Machine-learning estimates, not calculations

ML-estimated r2SCAN+rVV10 gives Pm-3m YZn(100) on R-3c InF3(11-20) (remark: this method failed a lab check: work of separation) a work of separation of 3.7 J/m².

ML-estimated r2SCAN+rVV10 gives LaBO<sub>3</sub> (011) [Pnma] on a NdBO<sub>3</sub> (011) [Pnma] substrate a work of separation of 2.2 J/m².

ML-estimated r2SCAN+rVV10 gives Ba<sub>2</sub>NF (10-14) [R-3m] on a BaTiO<sub>3</sub> (100) [P4mm] substrate a work of separation of 3.1 J/m².

ML-estimated r2SCAN+rVV10 gives Nb<sub>3</sub>Si (100) [P4<sub>2</sub>/n] on a Pd<sub>7</sub>Se<sub>4</sub> (100) [P2<sub>1</sub>2<sub>1</sub>2] substrate a work of separation of 4.2 J/m².

ML-estimated r2SCAN+rVV10 gives W (111) [Im-3m] on a Ba<sub>3</sub>SnO (111) [Pm-3m] substrate a work of separation of 2.3 J/m².

ML-estimated r2SCAN+rVV10 predicts that YbIn (110) [Pm-3m] on a PbTi<sub>3</sub>O<sub>7</sub> (100) [P2<sub>1</sub>/m] substrate (remark: this method failed a lab check: work of separation) has a work of separation of 2.1 J/m².

ML-estimated r2SCAN+rVV10 predicts that Ni<sub>3</sub>B (010) [Pnma] on a PtTe (0001) [R-3m] substrate has a work of separation of 2.5 J/m².

ML-estimated r2SCAN+rVV10 predicts that I4/m Ti5Te4(110) on Immm Nb3B4(001) has a work of separation of 2.1 J/m².

ML-estimated r2SCAN+rVV10 predicts that HfSi<sub>2</sub> (010) [Cmcm] on a W<sub>2</sub>B (001) [I4/mcm] substrate has a work of separation of 6 J/m².

ML-estimated r2SCAN+rVV10 gives SrS<sub>2</sub> (100) [I4/mcm] on an AlN (10-10) [P6<sub>3</sub>mc] substrate a work of separation of 0.9 J/m².

ML-estimated r2SCAN+rVV10 predicts that W<sub>5</sub>Si<sub>3</sub> (101) [I4/mcm] on a FePt (101) [P4/mmm] substrate has a work of separation of 4.2 J/m².

ML-estimated r2SCAN+rVV10 predicts that R-3m PdCoO2(01-15) on P42/mnm MgF2(110) (remark: this method failed a lab check: work of separation) has a work of separation of 0.7 J/m².

ML-estimated r2SCAN+rVV10 predicts that Cu<sub>3</sub>Au (100) [Pm-3m] on a LaCu<sub>2</sub> (10-11) [P6/mmm] substrate has a work of separation of 2.8 J/m².

ML-estimated r2SCAN+rVV10 predicts that Fm-3m Ni(111) on Fm-3m CaSe(100) (remark: this method failed a lab check: work of separation) has a work of separation of 1.3 J/m².

ML-estimated r2SCAN+rVV10 gives Ti<sub>5</sub>Se<sub>4</sub> (110) [I4/m] on a HfN (100) [Fm-3m] substrate a work of separation of 1.2 J/m².

ML-estimated r2SCAN+rVV10 gives Ni<sub>3</sub>C (01-12) [R-3c] on a V<sub>3</sub>B<sub>4</sub> (001) [Immm] substrate a work of separation of 5.1 J/m².

ML-estimated r2SCAN+rVV10 predicts that TaS<sub>2</sub> (0001) [P6<sub>3</sub>/mmc] on a TiO<sub>2</sub> (101) [I4<sub>1</sub>/amd] substrate (remark: this method failed a lab check: work of separation) has a work of separation of 0.3 J/m².

ML-estimated r2SCAN+rVV10 predicts that CuAl (001) [C2/m] on a Ni<sub>3</sub>Ge (110) [Pm-3m] substrate has a work of separation of 4.2 J/m².

ML-estimated r2SCAN+rVV10 predicts that TbMg (100) [Pm-3m] on an AlInAs<sub>2</sub> (001) [P-4m2] [zincblende (100)] substrate (remark: this method failed a lab check: work of separation) has a work of separation of 2.4 J/m².

ML-estimated r2SCAN+rVV10 predicts that Ir (111) [Fm-3m] on a ZrB<sub>2</sub> (10-11) [P6/mmm] substrate has a work of separation of 4.8 J/m².

ML-estimated r2SCAN+rVV10 gives Pt<sub>2</sub>Te<sub>3</sub> (0001) [R-3m] on a TiSi<sub>2</sub> (010) [Cmcm] substrate a work of separation of 1.5 J/m².

ML-estimated r2SCAN+rVV10 gives FeAl<sub>3</sub>Si<sub>2</sub> (001) [Pbcn] on an AuBr (001) [P4<sub>2</sub>/ncm] substrate (remark: this method failed a lab check: work of separation) a work of separation of 1.6 J/m².

ML-estimated r2SCAN+rVV10 gives P63/mmc Cr2AlC(10-10) on Fm-3m YSb(100) a work of separation of 1.3 J/m².

ML-estimated r2SCAN+rVV10 predicts that the BaNiO3 (10-10)/Sc2Si2O7 (010) interface has a work of separation of 0.7 J/m².